Crystal; Space group; System; Method; Result
triclinic PbLaF7; P-1, no. 2; -; ML-r²SCAN + SOC; conduction spin splitting coefficient α 0.0000 eV Å
tetragonal CrAgAu8; P-4, no. 81; -; ML-r²SCAN+rVV10; vibrational free energy (200 K) -26.0 meV/atom
triclinic Ni6Sn2O9; P-1, no. 2; -; ML-HSE06 hybrid DFT; largest atomic moment 1.71 μB
trigonal ordered K1.5Na0.5BeH4; P-3m1, no. 164; -; ML-r²SCAN + SOC; conduction spin splitting coefficient α 0.0000 eV Å
CsNaSe; P4/nmm; -; ML-r²SCAN and r²SCAN+rVV10; ionic permittivity 4.15
rhombohedral Sr2AlSi; R3m, no. 160; -; ML-r²SCAN+rVV10; elastic constant (C33) 49 GPa
Ag2FeSiSe4; Pmn21; -; ML-r2SCAN meta-GGA; magnetisation 0.000 T
orthorhombic Cs2AuIF8; Immm, no. 71; -; ML-HSE06 hybrid DFT; predicted least direct gap 3.71 eV
triclinic CeH2CTa2O6; P-1, no. 2; T = 300 K; ML-r²SCAN+U; isochoric heat capacity 2.37 MJ/(m³ K)
triclinic ordered Hf0.6Zr0.4Cd2PbO6; P-1, no. 2; -; ML-r2SCAN meta-GGA; r2SCAN gap without the coupling 1.39 eV
hexagonal Y4Zn14PRu2Pt2; P6_3/mmc, no. 194; -; ML-r2SCAN meta-GGA; sunlight absorbed by an opaque piece 40.2 %
CsIr2MoI8; P2/m; -; ML-r²SCAN+U+rVV10 shifted to the HSE06 gap; refractive index at long wavelengths 2.54
tetragonal NaBiS; I422, no. 97; -; ML-r2SCAN meta-GGA; volume 27.5 Å³ per atom
Li4SeO5; C2/c; (110) surface; ML-r2SCAN meta-GGA; filled surface states above valence top 0.432 eV
K2NbOF5; I4/m; -; ML-r2SCAN meta-GGA; cohesive energy 4.96 eV/atom
orthorhombic Ca10Ge6F; Pmma, no. 51; -; ML-r2SCAN meta-GGA; states at the Fermi level 0.416 per eV per atom